{"compound": "monoclinic HgIn4Te2Se", "space_group": "No. 10", "method": "ML-r2SCAN+rVV10", "visible light transmittance of a 10 nm film [%]": 20.9}
{"compound": "Mg4NbFe3", "space_group": "P4/mmm", "method": "ML-r²SCAN", "visible light transmittance of a 10 nm film [%]": 22.9}
{"compound": "BaAu2Zn3", "space_group": "P-62m", "method": "ML-r²SCAN", "visible light transmittance of a 10 nm film [%]": 29.6}
{"compound": "orthorhombic Y6Mg19Ni7Hg2", "space_group": "No. 71", "method": "ML-r²SCAN", "visible light transmittance of a 10 nm film [%]": 26.3}